Fe2Sb3P [Pm]
functional: ML-r2SCAN meta-GGA
elastic shear modulus: 73 GPa

LaRh3SnB [#63]
functional: ML-r2SCAN meta-GGA
elastic shear modulus: 57 GPa